Estimated by a model fitted to DFT

Within estimated r2SCAN+rVV10, a Pnma NiSi(111)/P6_3/mmc ScAl3C3(0001) stack (remark: this method failed a lab check: work of separation) is found to have a W_sep of 2.83 J/m2.